Estimated by a model fitted to DFT

With ML-r2SCAN+rVV10, we obtain for orthorhombic PtSi(011) on a Cu3Au-type PaIr₃(100) substrate a work of separation of 4.3 J/m².
Calculations on orthorhombic FeP₂(101) on a cubic AlAs(100) substrate with ML-r2SCAN+rVV10 yield a work of separation of 2.2 J/m².
Calculations on tetragonal Ti₃Ge(110) on a cubic CdS(110) substrate with ML-r2SCAN+rVV10 (remark: this method failed a lab check: work of separation) yield a work of separation of 1.8 J/m².
Calculations on Fm-3m InTe(100) on P42/mnm MgF2(110) with ML-r2SCAN+rVV10 (remark: this method failed a lab check: work of separation) yield a work of separation of 0.4 J/m².
With ML-r2SCAN+rVV10, we obtain for the CuZn(110)/YTaO₄(1̄11) interface (remark: this method failed a lab check: a work of adhesion's change between two substrates) a work of separation of 0.7 J/m².
With ML-r2SCAN+rVV10, we obtain for hexagonal PtSn(101̄0) on a cubic Li₂AgSb(110) substrate (remark: this method failed a lab check: work of separation) a work of separation of 1.2 J/m².
Calculations on hexagonal TiB₂(0001) on a cubic Laves phase YNi₂(111) substrate with ML-r2SCAN+rVV10 yield a work of separation of 5.5 J/m².
With ML-r2SCAN+rVV10, we obtain for hexagonal HfB₂(101̄1) on a hexagonal AcCl₃(101̄0) substrate (remark: this method failed a lab check: work of separation) a work of separation of 0.5 J/m².
With ML-r2SCAN+rVV10, we obtain for cubic Li₂S(111) on a rhombohedral Bi₂Te₃(0001) substrate a work of separation of 0.3 J/m².
Calculations on P6/mmm HfB2(10-11) on P213 CoSi(110) with ML-r2SCAN+rVV10 yield a work of separation of 3.2 J/m².
With ML-r2SCAN+rVV10, we obtain for P213 PdGa(100) on Pca21 ZrO2(100) (remark: this method failed a lab check: work of separation) a work of separation of 1.1 J/m².
With ML-r2SCAN+rVV10, we obtain for rhombohedral KNdTe₂(0001) on a trigonal SrMg₂As₂(101̄1) substrate a work of separation of 0.4 J/m².
With ML-r2SCAN+rVV10, we obtain for Cmcm NiB(010) on Fm-3m LaSb(100) a work of separation of 1.7 J/m².
Calculations on In(101) on KCl(001) (rock salt structure) with ML-r2SCAN+rVV10 (remark: this method failed a lab check: a work of adhesion's change between two substrates) yield a work of separation of 0.2 J/m².
Calculations on tetragonal Hf₃Si₂(100) on a cubic Ta₃Al₂C(100) substrate with ML-r2SCAN+rVV10 yield a work of separation of 5.1 J/m².
With ML-r2SCAN+rVV10, we obtain for monoclinic TaAs₂(201̄) on a tetragonal TiSb₂(101) substrate a work of separation of 1.8 J/m².